Neural-network predictions for real and hypothetical materials (not calculations):

[ML-r2SCAN] SrZnGaSi5N2 (P-1): lattice contribution to the thermal conductivity at room temperature (directional average, single isotope per element, r2SCAN + BTE) = 10.3 W/mK
[ML-r²SCAN+rVV10] Ga(010) on TaSi2(10−11) (C40 structure) (remark: this method failed a lab check): work of separation = 2.29 J/m²
[ML-r2SCAN] amorphous Al59Si35Ta6 oxide (remark: a learned potential made the glass): predicted energy gap including band tails = 4.22 eV
[ML-r²SCAN+rVV10] Pd(111) on MoB2(01−12) (rhombohedral MoB2 structure) (remark: this method failed a lab check): work of separation = 3.98 J/m²
[ML-r2SCAN] Y6ZrN6O2 (P-1): predicted energy band gap = 1.24 eV
[an ML model of a dielectric-dependent hybrid+SOC] La0.5Y0.5ScO3/Ba0.5Sr0.5ZrO3 on BaZrSe3(001) (remark: this method failed a lab check): VBO (first layer − the second layer) = 0.47 eV
[ML-r²SCAN with HSE06 band edges] CrBON (Pmc2_1), N_Cr center (remark: further charges may be stable): transition level ε(0/-) measured from the VBM = 1.36 eV
[ML-r²SCAN+rVV10 with HSE06 band edges] NiTe2/single-layer ZrSe3 junction (remark: this method failed a lab check): n-SBH = 0.41 eV
[ML-r2SCAN] Sc6Pt5 (I4/mmm): incompressibility = 126 GPa
[ML-r2SCAN] largely disordered Ti3Y on amorphous ZrO2 (remark: a learned potential made the glass): work per unit area to separate the interface without relaxation = 4.98 J/m²
[ML-r²SCAN+rVV10] Ir(111)/single-layer SnS junction: energy per unit area to separate the interface into unrelaxed slabs = 1.86 J/m²
[ML-HSE06 with spin-orbit coupling where it matters, averaged at 300 K, over all directions] SbAsSe3 (Pnma), carriers: holes: HSE06 mean hole effective mass mh* = 0.62 m₀
[ML-r²SCAN+rVV10] amorphous Ga53Hf28C19 oxide (remark: a learned potential made the glass): Young modulus = 106 GPa
[ML-r²SCAN+U] Li3MgAl3O7 (P2_1): predicted energy band gap = 5.14 eV
[ML-r²SCANh] Be2Si2AsP3 (C2): static dielectric constant κ = 9.7
[ML-r²SCAN+rVV10] TlCuI6 (Pmc2_1): electron effective mass = 0.64 m₀
[ML-r2SCAN] Cd2SnSe4 (I-4): predicted energy band gap = 1.17 eV
[ML-r²SCAN+rVV10] melt-quenched amorphous W0.56Ca0.44O2.12 (remark: a learned potential made the glass): Young modulus = 45.5 GPa
[an ML model of the study of a defect (r²SCAN, against HSE06's band edges, with one trapped carrier's self-interaction removed)] GeSiS4 (I-4), Al_Si center (remark: further charges may be stable): formation energy of the defect with the Fermi level at mid-gap, under growth conditions that favour it = 0.25 eV
[ML-PBEsol] NiIrSb (F-43m): ρ(300 K) = 15.4 micro-ohm cm
[ML-r²SCAN with HSE06 band edges] AgSiP (R3m), P_Ag center (remark: further charges may be stable): transition level ε(0/-) measured from the VBM = 1.19 eV
[ML-HSE06] Ca2NbN3(0 1 0) slab (Cmc2_1), from the bulk band edges: ionization potential (IP) = 3.92 eV
[ML-r²SCAN+rVV10] Aem2 Bi2TeO5(100) on Fm-3m CaS(100) (remark: this method failed a lab check): work of separation = 0.52 J/m²
[ML-HSE06] K3ZnH5 (I4/mcm): predicted energy band gap = 4.66 eV